crystal & symmetry & system & theory & heat of solution with respect to the pure elemental solute [eV] \\
\hline
hexagonal Ag (elemental silver) & P6$_{3}$/mmc & isolated In solute atom & ML-DFT (r2SCAN) & -0.25 \\
W & Pm-3n & dilute Sc solute & ML-DFT (r2SCAN) & 0.52 \\